Predictions of a model fitted to DFT.

Crystal, Method, Remark, Hole barrier from the first layer into the second [eV]
lanthanum indate–strontium hafnate heterointerface on La0.5Bi0.5Al0.25Sc0.75O3(001), an ML model of a dielectric-dependent hybrid+SOC, this method failed a lab check, 0.75
KTa0.25Sb0.75O3–PbTi0.25Ge0.75O3 heterointerface on SrTiO3(001), an ML model of a dielectric-dependent hybrid+SOC, this method failed a lab check, -1.63
BaSn0.5Ti0.5O3–Sr0.5Pb0.5Zr0.5Ge0.5O3 heterointerface on PbZrO3(001), an ML model of a dielectric-dependent hybrid+SOC, this method failed a lab check, -0.75
SrHf0.5Sn0.5O3–calcium titanate heterointerface on SrSnO3(001), an ML model of a dielectric-dependent hybrid+SOC, this method failed a lab check, -0.82
β-Al1.25Ga0.75O3–β-Al0.5Ga1.5O3 heterointerface on β-AlIn0.5Ga0.5O3(010), an ML model of a dielectric-dependent hybrid+SOC, this method failed a lab check, -0.15
β-Al0.75Ga1.25O3–β-Al1.25In0.25Ga0.5O3 heterointerface on β-Al0.5Ga1.5O3(010), an ML model of a dielectric-dependent hybrid+SOC, this method failed a lab check, 0.16
potassium niobate–LaGa0.5In0.5O3 heterointerface on KNbO3(001), an ML model of a dielectric-dependent hybrid+SOC, this method failed a lab check, 0.13
β-Al0.25In0.25Ga1.5O3–β-AlIn0.25Ga0.75O3 heterointerface on β-Ga2O3(−201), an ML model of a dielectric-dependent hybrid+SOC, this method failed a lab check, 0.18
SrZrO3/AgTaO3 on KNbO3(001), an ML model of a dielectric-dependent hybrid+SOC, this method failed a lab check, -1.02
Y0.5Bi0.5ScO3–BiAl0.25Sc0.75O3 heterointerface on SrTiO3(001), an ML model of a dielectric-dependent hybrid+SOC, this method failed a lab check, 0.12
Ba0.5Pb0.5TiO3–potassium niobate heterointerface on SrTiO3(001), an ML model of a dielectric-dependent hybrid+SOC, this method failed a lab check, 1.03
β-Al0.5In0.5GaO3/β-Al1.25Ga0.75O3 on β-Ga2O3(001), an ML model of a dielectric-dependent hybrid+SOC, this method failed a lab check, 0.43
β-Sc2O3–β-Al1.25Ga0.75O3 heterointerface on β-Al0.5Ga1.5O3(−201), an ML model of a dielectric-dependent hybrid+SOC, this method failed a lab check, 0.40
strontium titanate–LaGa0.25Sc0.75O3 heterointerface on KNbO3(001), an ML model of a dielectric-dependent hybrid+SOC, this method failed a lab check, 0.30
β-Ga2O3–β-Al0.75In0.5Ga0.75O3 heterointerface on β-AlGaO3(001), an ML model of a dielectric-dependent hybrid+SOC, this method failed a lab check, -0.21
lanthanum scandate–Sr0.5Pb0.5HfO3 heterointerface on KTaO3(001), an ML model of a dielectric-dependent hybrid+SOC, this method failed a lab check, -0.70
β-AlIn0.5Ga0.5O3–β-In0.25Ga1.75O3 heterointerface on β-AlGaO3(−201), an ML model of a dielectric-dependent hybrid+SOC, this method failed a lab check, 0.10
sodium antimonate–BiGa0.25Sc0.75O3 heterointerface on KSbO3(001), an ML model of a dielectric-dependent hybrid+SOC, this method failed a lab check, -1.50
yttrium orthoaluminate–LaAl0.75Y0.25O3 heterointerface on LaAlO3(001), an ML model of a dielectric-dependent hybrid+SOC, this method failed a lab check, -0.33
NaTa0.5Nb0.5O3–lanthanum scandate heterointerface on SrTiO3(001), an ML model of a dielectric-dependent hybrid+SOC, this method failed a lab check, -0.23
KNb0.75Sb0.25O3/AgNbO3 on PrScO3(001), an ML model of a dielectric-dependent hybrid+SOC, this method failed a lab check, -0.85
lead hafnate–Ba0.5Ca0.5TiO3 heterointerface on PrScO3(001), an ML model of a dielectric-dependent hybrid+SOC, this method failed a lab check, 0.58
BaZr0.25Ge0.75O3/K0.5Ag0.5Ta0.25Sb0.75O3 on GdScO3(001), an ML model of a dielectric-dependent hybrid+SOC, this method failed a lab check, -0.06
SrSn0.25Ti0.75O3–K0.5Na0.5Ta0.25Nb0.75O3 heterointerface on SrTiO3(001), an ML model of a dielectric-dependent hybrid+SOC, this method failed a lab check, 0.04
Na0.5Ag0.5NbO3/KTa0.75Nb0.25O3 on Ba0.5Ca0.5HfO3(001), an ML model of a dielectric-dependent hybrid+SOC, this method failed a lab check, 0.47
PbHf0.5Ti0.5O3–Ba0.5Sr0.5HfO3 heterointerface on BaSnO3(001), an ML model of a dielectric-dependent hybrid+SOC, this method failed a lab check, 1.24
potassium tantalate–strontium stannate heterointerface on K0.5Ag0.5Ta0.75Sb0.25O3(001), an ML model of a dielectric-dependent hybrid+SOC, this method failed a lab check, 0.47
lanthanum indate–Sr0.5Pb0.5ZrO3 heterointerface on BaZrO3(001), an ML model of a dielectric-dependent hybrid+SOC, this method failed a lab check, -0.51
LaGaO3/PbSnO3 on LSAT(001), an ML model of a dielectric-dependent hybrid+SOC, this method failed a lab check, -0.71
Y0.5Bi0.5ScO3–SrZr0.25Ti0.75O3 heterointerface on Ba0.5Pb0.5Hf0.75Ti0.25O3(001), an ML model of a dielectric-dependent hybrid+SOC, this method failed a lab check, 0.56
LaAl0.5Lu0.5O3–Ba0.5Ca0.5HfO3 heterointerface on SrZrO3(001), an ML model of a dielectric-dependent hybrid+SOC, this method failed a lab check, 0.75
PbTiO3/Ca0.5Pb0.5Zr0.5Sn0.5O3 on KTa0.25Nb0.75O3(001), an ML model of a dielectric-dependent hybrid+SOC, this method failed a lab check, 0.19